Surrogate-model predictions

crystal & theory & remark & work of separation [J/m²] \\
\hline
Y (0001) on a Pt-terminated PtCoO2 (0001) (delafossite structure) substrate & ML-estimated r2SCAN+rVV10 & this method has passed no lab check, and failed one on pairs that react & 5.92 \\
orthorhombic SrHfO3 (010)/cubic PbS (100) stack & ML-estimated r2SCAN+rVV10 & - & 1.36 \\
R-3m Ca2PI(0001) on P-3m1 Ge2As2Te5(0001) & ML-estimated r2SCAN+rVV10 & - & 0.17 \\
hexagonal Mg (0001)/cubic CdTe (100) stack & ML-estimated r2SCAN+rVV10 & this method failed a lab check: work of separation & 0.56 \\
Ce(001) on MoN-ended MoN(11−20) (δ-MoN structure) & ML-estimated r2SCAN+rVV10 & this method has passed no lab check, and failed one on pairs that react & 3.59 \\
β′-TaRu (101)/orthorhombic ZrPtGe (001) stack & ML-estimated r2SCAN+rVV10 & - & 3.82 \\
cubic SrHg (110)/rock-salt TmN (100) stack & ML-estimated r2SCAN+rVV10 & this method failed a lab check: work of separation & 1.16 \\
bcc W (111)/cubic K2Se (110) stack & ML-estimated r2SCAN+rVV10 & this method failed a lab check: work of separation & 1.13 \\